# Estimates from a network trained on simulations for possibly hypothetical materials (not calculations)

Calculations on germanium tin boron oxide glass (Sn/(Ge+Sn+B) = 0.3, B/(Ge+Sn+B) = 0.13) with ML-r²SCAN with HSE06's shift (remark: a learned potential made the glass; this method failed a lab check) yield a predicted Tauc gap of 3.63 eV. With ML-PBEsol, we obtain for tetragonal Au₂Al₅ [I4/mmm] a phonon-limited resistivity at 300 K of 9.3 μΩ cm. With ML-r2SCAN, we obtain for a (013) slab of perovskite SrOsO₃ [Pnma] a surface energy of 1.30 J/m². With ML-RPBE, we obtain for a (101̄1) slab of trigonal Ca₂MgC₃P₂ [P3̄m1] an adsorption energy of H by RPBE of -0.24 eV. With ML-r²SCAN+rVV10 with HSE06 band edges, we obtain for orthorhombic BiNbO₄ (010) grown on tetragonal Ga₂AsP (100) [zincblende (110)] a valence offset (film less substrate) of -2.39 eV. With ML-r2SCAN, we obtain for trigonal Ni₁₁Cu₆Si [P3̄] a formation energy of -0.04 eV per atom. With ML-r²SCAN+rVV10, we obtain for tetragonal NaNd₅Se₈ [I4̄] a hole mass of 0.88 m_e. Calculations on a fluorine-on-sulfur substitution in monoclinic InNi₂S₄ [P2₁/m] with ML-r²SCAN with HSE06 band edges (remark: further charges may be stable) yield a transition level above valence band (+1/0) of 0.56 eV. With ML-r2SCAN, we obtain for tetragonal Zr₂MoCN₂ [I4/mmm] a predicted band gap of 0.00 eV. Calculations on FeSe₃ (2L) with ML-r²SCAN+rVV10 (remark: this method failed a lab check) yield a work of separation of 0.391 J/m². Calculations on monoclinic Sr₂Pt [C2/m] with ML-r²SCAN+rVV10 yield a plasma frequency of 2.54 eV. Calculations on a neutral vacancy on the rhodium sublattice in hexagonal CaY₃Cu₉Rh₃ [P6̄2m] (Rh-rich regime) with ML-r2SCAN yield a formation energy of 1.14 eV. With ML-r²SCAN+rVV10, we obtain for Rh (111) deposited on VSi₂ (0001) (C40 type) (remark: this method failed a lab check) a work of separation of 5.25 J/m². With ML-r2SCAN, we obtain for tetragonal Nd₂Mn₂O₃Se₂ [I4/mmm] a bulk modulus of 86 GPa. With ML-r²SCAN+D3, we obtain for As-Si-Ge glass (40 at.% Si and 9 at.% Ge, balance As) (remark: a learned potential made the glass) a formation energy of -0.24 eV/atom. With ML-r²SCAN with HSE06 band edges, we obtain for a Ti₂Ga₃/GaAs (100) stack (remark: this method failed a lab check) an electron barrier of 0.55 eV.